K3Ba18Si6BiAs2O9 (space group C2/c) by ML-r2SCAN meta-GGA → DOS effective mass m_d* of the conduction band 1.78 m0
cubic RuAl(110) covered by tetragonal PaAs₂(001) by ML-r2SCAN+rVV10 → contact potential difference -0.19 eV
Yb2Mn4Al4Zn (space group R-3m) by ML-r2SCAN meta-GGA → imaginary dielectric function ε_2 (interband only) at 1.25 eV 32.6
orthorhombic Rb₃LiSi₄ (space group Pnma) by ML-r2SCAN meta-GGA → average phonon frequency 180 cm⁻¹
Co2ZrSi (space group Fm-3m) by ML-r2SCAN meta-GGA → elastic modulus (E) 212 GPa
C8H12HgAs2S2 (space group C2/c) by ML-r2SCAN+rVV10 → estimated ∂E_g/∂(ln V) 1.09 eV
MnHf2TaN5 (space group Cmcm) by ML-r2SCAN meta-GGA → elastic modulus (E) 299 GPa
orthorhombic TiMoO₄Br₂ (space group Pmmm) by ML-r2SCAN+rVV10 → elastic modulus (E) 55 GPa
Sn2SiO4 (space group P2) by ML-r2SCAN+rVV10 shifted to the HSE06 gap → ideal solar cell efficiency for a 0.5 μm thick absorber with direct absorption only 4.1 %
Al21Ge8 (space group I41/a) by ML-r2SCAN meta-GGA → N(E_F) 0.343 per eV per atom
monoclinic CrV₅ (space group C2/m) by ML-r2SCAN meta-GGA → volume magnetization μ_0M 0.012 T
Cu(111)/VN(110) by ML-r2SCAN+rVV10 (remark: this method failed a lab check) → W_ad (capped at 2γ_metal) 2.81 J/m^2
triclinic Ra₂ZnB₆O₁₂ (space group P-1) by ML-r2SCAN meta-GGA → electron polaron coupling constant α 3.14
rhombohedral La₄ZrSr₂Mo (space group R-3m) by ML-r2SCAN meta-GGA → solar-weighted absorptance of an optically thick sample 38.0 %
triclinic Zr₂₅Ta₃Ti₂C₃₀ (space group P1) by ML-r2SCAN meta-GGA → 13 component of the elastic stiffness tensor in Voigt notation 123 GPa
rhombohedral Ra₂SeS (space group R-3m) by ML-r2SCAN+rVV10 → cohesive energy E_c including the spin-orbit interaction 4.52 eV atom⁻¹